1. LiBa2ReH6 [Fm-3m]: ML-r²SCAN (remark: without LO-TO splitting) highest-frequency Γ mode without LO–TO splitting 1579 1/cm